Estimates, from a fitted model

Columns: ML-estimated bulk modulus B [gigapascals]; ML-estimated melting point [kelvins]; ML-estimated Vickers hardness [GPa]; ML-estimated Debye temperature [K]
CoB2P2H6O12, 51 810 4.83 517
OsF2O, 78 990 5.2 273
Ti2Dy2S7, 87 1500 3.41 327
Al2Sn2O7, 219 2000 14.2 618
VTe4, 36.5 940 1.46 156
Ca9Zr3H4C2O5, 87 1800 6.4 469
Ba2GaBr7 (P21/c), 19.8 830 0.80 146
TiTlO3, 70 1300 4.66 303
Nb0.74Mo0.26, 193 2500 2.50 306
PbAl2Si1.9Se0.1O8, 76 1600 6.8 426
Sn3Nb, 86 1200 2.83 226
GaCO3, 117 1200 6.8 559
Y0.96Sc0.04Pt3B, 186 1900 5.9 280
Fe1.05Se0.05S0.95, 66 1400 2.69 309
TaPd2B2C, 228 1800 11.5 340
Mo2Mn, 234 2000 7.1 399
MgSe2, 58 1200 3.16 300
CdGa2S3.98Se0.02, 46.8 1400 2.97 281
Gd2Fe4P2Ir, 131 1700 7.1 322
FeZn2H6, 73 740 3.34 458
Sc2MgGe2, 83 1800 6.4 433
Ti0.82Nb0.272Al0.8535In0.0545, 121 1700 5.5 487
Li0.08Co0.92O, 173 1700 6.9 508
Ba0.42Ni4Sb8.66Sn3.34, 77 1000 4.82 261